Machine-learning estimates, not calculations

formula	symmetry	case	functional	result
Al2O3	-	C on the Al site paired with a Al vacancy in the -2 charge state, θ-phase	ML-predicted r2SCAN	long-range migration barrier 3.29 eV
zinc-blende CdTe	-	interstitial F atoms in the -1 charge state	estimated r2SCAN	activation energy for migration 0.93 eV
zinc-blende GaP	-	interstitially diffusing Ge carrying total charge 0	ML-predicted r2SCAN	rate-limiting migration barrier 0.8 eV
HfO2	-	+1 state of I on interstitial sites, monoclinic	ML-r2SCAN	migration barrier 1.74 eV
zinc-blende ZnSe	-	vacancy-mediated Mo_Zn (V_Zn partner) [-3]	estimated r2SCAN	migration energy 1.63 eV
ZrO2	-	Be substituting Zr and migrating via a Zr vacancy in the -6 charge state, tetragonal	surrogate r2SCAN	kinetic barrier to long-range diffusion 2.2 eV
Y2O3	-	interstitial Ga atom in the -1 charge state, bixbyite	ML-predicted r2SCAN	kinetic barrier to long-range diffusion 0.99 eV
GaSb	F-43m	vacancy-mediated Sn diffusion, zinc-blende, on Ga's site, paired with a vacancy of Ga, charge -1	ML-estimated r2SCAN	migration energy 1.73 eV
AlAs	-	interstitial W atom carrying total charge +2, zinc-blende	estimated r2SCAN	long-range migration barrier 1.3 eV
Y3Al5O12	-	interstitially diffusing Ta in the +1 charge state, garnet	ML-estimated r2SCAN	long-range migration barrier 1.25 eV
ZnS	F-43m	Y migration by the vacancy mechanism, zinc-blende, on Zn's site, paired with a vacancy of Zn, charge -1	surrogate r2SCAN	energy barrier for diffusion (excluding formation) 1.57 eV
Ir	Fm-3m	interstitial B atoms, fcc	surrogate r2SCAN	migration enthalpy 1.29 eV
BN	-	+3 state of interstitial Re atoms, zinc-blende	ML-predicted HSE06	rate-limiting migration barrier 2.74 eV
BAs	F-43m	interstitial tantalum diffusion, zinc-blende, charge +1	ML-estimated r2SCAN	migration barrier 2.73 eV
SnO	P4/nmm	diffusing Fe interstitials, q = +3, tetragonal	ML-r2SCAN	diffusion barrier 0.73 eV
Si	-	vacancy-mediated Mg_Si (V_Si partner) in the -1 charge state, diamond-cubic	surrogate r2SCAN	energy barrier for diffusion (excluding formation) 1.91 eV
Ru	P63/mmc	Sc_Ru-V_Ru pair, hcp	surrogate r2SCAN	kinetic barrier to long-range diffusion 2.46 eV
GeO2	-	vacancy-assisted Se on O sites (with V_O) in the +2 charge state, α-quartz	estimated HSE06	migration barrier 3.03 eV
SiC	-	Zn on the Si site paired with a Si vacancy carrying total charge +2, 3C	ML-r2SCAN	energy barrier for diffusion (excluding formation) 4.67 eV
cuprite Cu2O	-	N on interstitial sites in charge state -1	ML-r2SCAN	long-range migration barrier 1.08 eV
rhombohedral LiTaO3	-	Bi_i with charge +5	ML-predicted HSE06	migration barrier 3.7 eV
rock-salt MgO	-	diffusing Mn interstitials, q = +3	ML-estimated r2SCAN	kinetic barrier to long-range diffusion 0.96 eV
TiC	Fm-3m	F migration by the vacancy mechanism, rock-salt, on Ti's site, paired with a vacancy of Ti	ML-estimated r2SCAN	diffusion barrier 4.9 eV
bixbyite Sc2O3	-	Zr atom at an interstitial site with charge +2	ML-predicted r2SCAN	activation energy for migration 2.06 eV
InP	F-43m	-1 state of the H interstitial, zinc-blende	ML-predicted r2SCAN	migration barrier 1.09 eV
MoS2	P63/mmc	W_int^0, bulk 2H	ML-predicted HSE06	diffusion barrier 1.46 eV
C54 TiSi2	-	vacancy-mediated Pd_Si (V_Si partner)	ML-r2SCAN	long-range migration barrier 1.16 eV